# Neural-network predictions for real and hypothetical materials (not calculations)

Calculations on a-H56La18Mo21O5 (2.855 g/cc) with ML-r²SCAN+rVV10 (remark: a learned potential made the glass) yield a Young's modulus of 182 GPa.